Surrogate-model predictions for real and hypothetical materials (not simulated directly):

According to ML-r²SCAN+rVV10, amorphous Zn0.63Ge0.17In0.12Sn0.08O1.31 (remark: a learned potential made the glass) has a modulus of elasticity of 95 GPa.
According to ML-r²SCAN+rVV10 with HSE06 band edges, the lead(001)–silicon nitride (10−10) (α-silicon nitride structure) interface has a Schottky barrier Φ_n of 4.0 eV.